Predictions of a model fitted to DFT for possibly hypothetical materials (not first-principles results):

formula; space group; system; theory; remark; result
Zr4NiP2S2O2; I-4m2, No. 119; -; ML-r²SCAN; -; predicted band gap 0.0 eV
CaLa4P3(110) surface; I4/mcm, No. 140; -; ML-r²SCAN; -; surface energy 0.8 J/m2
ZrRu3Al2; Cmmm, No. 65; -; ML-PBEsol; -; bulk modulus 209 GPa
melt-quenched amorphous SiO2-MgO (molar ratio 88:12); -; -; ML-r2SCAN+rVV10; a learned potential made the glass; density 2.3 g/cm³
Ba2Fe2O5; Ima2, No. 46; Ba self-interstitial (Ba(i)); ML-r2SCAN with HSE06 band edges; further charges may be stable; transition level above valence band (+1/0) 2.8 eV
TaPt2(11-21) surface; P6222, No. 180; -; ML-RPBE; -; adsorption energy of O by RPBE -1.2 eV
melt-quenched amorphous Te56Si22Ge22; -; -; ML-r2SCAN+rVV10; a learned potential made the glass; density 4.8 g/cm³
melt-quenched amorphous P2O5-Al2O3 (molar ratio 92:8); -; -; ML-r2SCAN+rVV10; a learned potential made the glass; density 2.5 g/cm³